Machine-learning estimates for possibly hypothetical materials (not calculations)

K2HgHfF8 (space group I-4), (110) surface by ML-r²SCAN => IP 7.5 eV
AgAlSiTe4 (space group No. 13), (11-1) slab by ML-r²SCAN => IP 5.3 eV
CsSiON (space group No. 19), (100) slab by ML-r²SCAN => IP 2.5 eV
Mg2La2Si6C7O3 (space group No. 164), (11-20) slab by ML-r2SCAN+rVV10 => IP 4.2 eV
Be3AlPTe3 (space group Pmn21), (010) surface by ML-r²SCAN => IP 5.4 eV
ScNd3C3 (space group P63/mmc), (10-10) surface by ML-r²SCAN (remark: 4f levels left out) => IP 2.6 eV
Ta2O3(SeO3)2 (space group No. 12), (40-1) slab by ML-r²SCAN => IP 7.5 eV
CsIn6SbAs4Te2 (space group P-4m2), (112) surface by ML-r²SCAN => IP 4.7 eV
CdSeH (space group C2/m), (001) surface by ML-r2SCAN+U => IP 5.6 eV
Sr3MgFe4O10 (space group No. 55), (201) slab by ML-r2SCAN+U+rVV10 => IP 4.5 eV
LaCoO4 (space group No. 15), (010) slab by ML-r²SCAN => IP 6.0 eV
AgAlCl4 (space group Cmmm), (010) surface by ML-r²SCAN => IP 6.7 eV
ZrCe2N4 (space group No. 63), (112) slab by ML-r²SCAN => IP 3.8 eV
Rb4Au3Br (space group No. 123), (001) slab by ML-r²SCAN => IP 4.3 eV
NiPa2O6 (space group No. 136), (110) slab by ML-r²SCAN => IP 6.4 eV
Ag3GeF7 (space group No. 8), (001) slab by ML-r2SCAN+U => IP 7.0 eV
Ca3Hf2O7 (space group No. 68), (110) slab by ML-r²SCAN => IP 5.5 eV
Bi2HgSe2O2 (space group No. 166), (0001) slab by ML-r2SCAN+D4 => IP 5.8 eV
LiK3Mo2O8 (space group P63mc), (10-10) surface by ML-r²SCAN => IP 5.9 eV
NaTl3Se2 (space group Cmm2), (001) surface by ML-r2SCAN+rVV10 => IP 4.2 eV
Na2W2Te5 (space group No. 63), (100) slab by ML-r²SCAN => IP 4.4 eV
TlLuMnSe3 (space group No. 63), (010) slab by ML-r2SCAN+rVV10 => IP 4.5 eV
KCa2Si4O10F (space group No. 14), (001) slab by ML-r²SCAN => IP 6.2 eV
bismuth antimonide (BiSb) (space group No. 216), (110) slab by ML-r2SCAN+rVV10 => IP 4.4 eV